We used a machine-learned model to estimate what the named method would give for every value below; these are not calculations or measurements. Some random noise has been added.

At the ML-estimated r2SCAN+rVV10 level, the interfacial work of separation (both surfaces relaxed, impurity retained by the one that binds it more strongly) for cadmium(0001) on hafnium oxide (110) (polar orthorhombic hafnia structure) with chlorine at a coverage of 1/2 ML between them (remark: this method failed a lab check: a work of adhesion's change between two substrates) is 1.1 J m-2.
For a defect pair of a Pt-for-Al substitution and a Ni interstitial in 2H-aluminum nitride, the binding energy (positive if they attract) (between neutral defects) expected from ML-estimated DFT-HSE06 is 2.5 eV.
For a S–N defect pair (S_Si–Nᵢ) in zinc-blende Si₀.₅Ge₀.₅ (F4̄3m, #216, long-range-ordered alloy), the binding energy (positive if they attract) (between neutral defects) at the ML-estimated DFT-HSE06 level of theory is 1.2 eV.
In this work, the relaxed interfacial work of separation for bismuth(0001) on ruthenium diboride (110) (ruthenium diboride structure) with silicon at a dose of 3.8e14 cm^-2 where the two meet (remark: this method has passed no lab check, and failed one on pairs that react) at the ML-estimated r2SCAN+rVV10 level is 0.93 J m-2.
Our ML-estimated DFT-r2SCAN estimate of the interfacial dopant segregation energy for interstitial scandium located at the silicon(100)/a-TiO₂ boundary (remark: an idealized interface; a learned potential made the glass) is -3.2 eV.
ML-estimated DFT-HSE06 puts the binding energy (positive if they attract) (between neutral defects) for an interstitial Nb atom next to a substitutional Ti atom (Nb_i–Ti_Si) in Si (silicon) at 1.6 eV.
The short answer is that the ML-estimated DFT-r2SCAN segregation energy (minimum dopant energy over interface sites minus its energy within the semiconductor) for an interstitial zinc atom sitting between the Be₅Au film and the silicon(100) surface (remark: an idealized interface) is about -2.4 eV.
Using ML-estimated DFT-HSE06, we find that the E_bind (neutral defects, energy cost of separating the pair) for the In–Pt complex (In_W–Ptᵢ) in 2H-WSe₂ is 1.2 eV.
This section concerns antimony at a site normally held by Ge at the interface that germanium(111) forms with pentaniobium trisilicide (relaxed from COD 1528784) (remark: an idealized interface), whose bulk-to-interface transfer energy (dopant energy at the best interface site minus that in the semiconductor) in ML-estimated DFT-r2SCAN is -1.37 eV.
In this work, the energy of segregation (dopant at the optimal interface site minus dopant in the semiconductor) for the Cu_i defect at the boundary between germanium(100) and a film of trimolybdenum silicide (A15) (remark: an idealized interface) at the ML-estimated DFT-r2SCAN level is about -2.0 eV.
For a single B2Se2V defect in germanium (Ge) (remark: all defects neutral), the total cluster binding energy expected from ML-estimated DFT-HSE06 is 4.9 eV.
Applied to a layer of copper(001) on a substrate of silicon carbide (112̄0) (4H structure) with carbon at an areal density of 13.1 nm^-2 sandwiched between them (remark: not checked against measurements), ML-estimated DFT-r2SCAN gives the film-substrate work of separation (including relaxation, with the impurity remaining on the surface where it is more stable) as 0.61 J m-2.
What does ML-estimated DFT-r2SCAN give for the segregation energy (best interface site versus semiconductor bulk, negative values favour pile-up) of an interface between Gd₃Si₅ and germanium(100) containing interstitial aluminum (remark: an idealized interface)? -3.1 eV.
ML-estimated DFT-HSE06 puts the interstitial-to-cluster binding energy for an extra platinum atom between lattice sites bound to a complex of one vacancy and four As on adjoining lattice sites in diamond-cubic Ge (Fd-3m) (remark: all defects neutral) at about 1.87 eV.
Next is a F–Cr defect pair (F_Si–Cr_Si) in diamond cubic silicon (#227), where ML-estimated DFT-HSE06 puts the binding energy (neutral pair from neutral constituents, positive means attraction) at 2.7 eV.
ML-estimated DFT-HSE06 puts the binding energy (positive if they attract) (between neutral defects) for a $\mathrm{Na_{B}}$-$\mathrm{Vac_{As}}$ pair in cubic boron arsenide at 3.37 eV.
In ML-estimated DFT-r2SCAN, the interface segregation energy (referenced to the dopant inside the semiconductor, negative if the best interface site attracts it) associated with lithium at an interstitial site at an interface site in the tantalum carbide (rock salt)/germanium(110) stack (remark: an idealized interface) is about -0.64 eV.
For an interface between YGe and silicon(111) containing an extra cobalt atom between lattice sites (remark: an idealized interface), the dopant segregation energy at the ML-estimated DFT-r2SCAN level of theory is about -1.20 eV.
